A native N interstitial (N_i) in Mg6AsPN2 (R32, no. 155) was studied in ML-r2SCAN with HSE06 band edges (remark: further charges may be stable), where its E(1−/0) - E_VBM equals 1.27 eV. A N-on-S substitution (N_S) in SiTeS (I4/mcm, no. 140) was studied in ML-hybrid DFT (HSE06) (remark: further charges may be stable), where its E(1−/0) - E_VBM equals 0.63 eV. Within ML-r2SCAN with HSE06 band edges, a Sn-on-Sb substitution (Sn_Sb) in CsSrSb (P4/nmm, no. 129) (remark: further charges may be stable) is found to have an E(1−/0) - E_VBM of 1.06 eV. The S vacancy (V_S) in BaAl4S7 (Pmn21, no. 31) was studied in ML-r2SCAN with HSE06 band edges (remark: further charges may be stable), where its E(1−/0) - E_VBM equals 3.62 eV. Within ML-DD-RSH-CAM, a La-on-Cd substitution (La_Cd) in Cu2CdSiSe2S2 (C2, no. 5) (remark: further charges may be stable) is found to have an E(1−/0) - E_VBM of 2.50 eV. Within ML-DD-RSH-CAM, a C-on-P substitution (C_P) in Sr3P4 (Fdd2, no. 43) (remark: further charges may be stable) is found to have an E(1−/0) - E_VBM of 1.38 eV. The Li vacancy (V_Li) in Li2S (P43212, no. 96) was studied in ML-hybrid DFT (HSE06) (remark: further charges may be stable), where its E(1−/0) - E_VBM equals 0.71 eV. A N-on-O substitution (N_O) in ordered Hg0.5Cd0.5O (R-3m, no. 166) was studied in ML-hybrid DFT (HSE06) (remark: further charges may be stable), where its E(1−/0) - E_VBM equals 1.59 eV. The Ga vacancy (V_Ga) in RbGaSe3 (P21/c, no. 14) was studied in ML-hybrid DFT (HSE06) (remark: further charges may be stable), where its E(1−/0) - E_VBM equals 0.86 eV. The F vacancy (V_F) in NaFe2F7 (C2/c, no. 15) was studied in ML-hybrid DFT (HSE06) (remark: further charges may be stable), where its E(1−/0) - E_VBM equals 4.87 eV. Ta vacancy in YTaO4 (C2/c) was studied in ML-hybrid DFT (HSE06) (remark: further charges may be stable), where its E(1−/0) - E_VBM equals 2.07 eV. Al on Si's site in Cu2SiS3 (Cc) was studied in ML-hybrid DFT (HSE06) (remark: further charges may be stable), where its E(1−/0) - E_VBM equals 0.10 eV.